* ZnGePt3Au3 [R-3]: ML-r2SCAN, from the Fermi surface mean plasma frequency 4.73 eV
* Ca3La2Ru2 [C2/m]: ML-r2SCAN meta-GGA plasma frequency 2.22 eV
* Sr2NiGa3 [Pmm2]: ML-r2SCAN meta-GGA plasma frequency 3.98 eV
* Y2Cu4GaGe3 [P-4m2]: ML-r2SCAN meta-GGA plasma frequency 4.98 eV
* TaRhB2 [Imma]: ML-r2SCAN meta-GGA plasma frequency 3.56 eV
* Be2Mg2NdYZr [#156]: ML-r2SCAN meta-GGA plasma frequency 2.81 eV
* In7Ga5Pd3W [Fmm2]: ML-r2SCAN meta-GGA plasma frequency 3.82 eV
* GaSiV3 [#12]: ML-r2SCAN meta-GGA plasma frequency 1.72 eV
* HfPt4Sc3 [#47]: ML-r2SCAN meta-GGA plasma frequency 6.33 eV
* Bi2Pt2Cu3 [P-62m]: ML-r2SCAN meta-GGA plasma frequency 4.61 eV
* AlAuHf2 [#123]: ML-r2SCAN meta-GGA plasma frequency 5.06 eV
* Er3LaMg3P6Pd6 [#72]: ML-r2SCAN meta-GGA plasma frequency 1.84 eV
* As3Ba2GaRh6 [#10]: ML-r2SCAN, from the Fermi surface mean plasma frequency 2.96 eV
* Ag3Al2Si [#194]: ML-r2SCAN, from the Fermi surface mean plasma frequency 5.93 eV
* Al2InZr [#139]: ML-r2SCAN, from the Fermi surface mean plasma frequency 4.65 eV
* Ca3N2Sn3Sr4 [#20]: ML-r2SCAN meta-GGA plasma frequency 1.19 eV
* AlBaCaSc [#71]: ML-r2SCAN meta-GGA plasma frequency 1.89 eV
* S3Si7TaZr6 [#4]: ML-r2SCAN meta-GGA plasma frequency 2.78 eV
* FePt2Rh5 [#139]: ML-r2SCAN meta-GGA plasma frequency 5.10 eV
* Rh4Cu3Ga [R3m]: ML-r2SCAN meta-GGA plasma frequency 4.96 eV
* Y6Ge2SbS3 [C2/m]: ML-r2SCAN+rVV10 plasma frequency 3.13 eV
* Co3La3Zr [#12]: ML-r2SCAN meta-GGA plasma frequency 1.96 eV
* AlCaMg6 [#38]: ML-r2SCAN meta-GGA plasma frequency 4.93 eV
* Chevrel phase LuMo6S8: ML-r2SCAN meta-GGA plasma frequency 1.52 eV